Answer: the room-temperature ML-estimated band gap of KTlSe2 is 1.6 eV.

Answer: the room-temperature ML-estimated highest phonon frequency of LiMnCu2N6C6 is 2046 cm⁻¹.

Answer: the room-temperature ML-estimated band gap of Cu1.6Li0.4SiS3 is 2.9 eV.

Answer: the room-temperature ML-estimated coefficient of thermal conductivity of aluminium monotelluride is 4.23 W/(m K).

Answer: the room-temperature ML-estimated band gap of LiGaO6 is 0.18 eV.

Answer: the room-temperature ML-estimated band gap of LiAl0.3In0.7Se2 is 2.8 eV.

Answer: the room-temperature ML-estimated volume modulus of Rb2ReO4 is 29.9 GPa.

Answer: the room-temperature ML-estimated coefficient of thermal conductivity of YNiAs is 17.2 W/(m K).